{"compound": "Al₂Zn₄Ge₃Ru₆", "space_group": "P1, triclinic", "method": "ML-DFT-r2SCAN", "elastic shear modulus [GPa]": 92}
{"compound": "Tb₁₆ZnP₁₅", "space_group": "P4̄m2, tetragonal", "method": "ML-DFT-r2SCAN", "electrical resistivity at 300 K [μΩ-cm]": 30.0}
{"compound": "C2/m Ga2O3(100) on Pa-3 MgTe2(100)", "method": "ML-r²SCAN+rVV10", "remark": "this method failed a lab check", "separation work [J m-2]": 0.36}
{"compound": "I4/mmm Ba3In2O6(001) on I4/mmm Bi2O2Se(101)", "method": "ML-r²SCAN+rVV10 with HSE06 band edges", "valence band offset (Ba₃In₂O₆ relative to Bi₂O₂Se) [eV]": -1.14}
{"compound": "Ge-Se-S glass (31 at.% Se and 21 at.% S, balance Ge)", "method": "ML-DFT-r2SCAN", "remark": "a learned potential made the glass", "static k value": 17.9}
{"compound": "Te3MoO12", "space_group": "P-1", "system": "(001) surface", "method": "ML-r²SCAN+U+rVV10", "ionization potential [eV]": 7.93}
{"compound": "Si₂₂.₇Al₁₁.₂B₃.₃O₅₄N₈.₈ glass", "method": "ML-r²SCAN+rVV10", "remark": "a learned potential made the glass", "energy of formation ΔEf [eV per atom]": -2.66}
{"compound": "junction between Ga₀.₅In₀.₅P and GaP₀.₆₈₇₅As₀.₃₁₂₅, (001) orientation, at the in-plane lattice constant of GaAs", "method": "ML-HSE06 + spin-orbit coupling", "remark": "this method failed a lab check", "valence band offset (In₀.₅Ga₀.₅P relative to GaAs₀.₃₁₂₅P₀.₆₈₇₅) [eV]": -0.28}